Output of a DFT surrogate for known or invented materials.

Au4Cu16Si3Zn (P3m1, no. 156) / ML-DFT-HSE06 / predicted band-gap energy: 0.00 eV
As6Ga6Mo3S14Se2Te6W8 (P3, no. 143) / ML-DFT-HSE06 / predicted band-gap energy: 0.97 eV
Cs5Si2Te8Tl (C2/c, no. 15) / ML-G0W0 with spin-orbit coupling / predicted band-gap energy: 2.11 eV
Ag4Np3PRu3S11 (Cc, no. 9) / ML-DFT-HSE06 / predicted band-gap energy: 1.26 eV
Al3O8Pd2Sm (Cmce, no. 64) / ML-GW (G0W0@r²SCAN) (remark: 4f levels left out) / predicted band-gap energy: 2.64 eV
Mg3O6W (P-421m, no. 113) / ML-DFT-HSE06 / predicted band-gap energy: 4.38 eV
Al2O8RaSi2 (P-3, no. 147) / ML-DFT-HSE06 / predicted band-gap energy: 6.47 eV
C12H16N2Te4 (P-1) / ML-DFT-HSE06 / predicted band-gap energy: 1.38 eV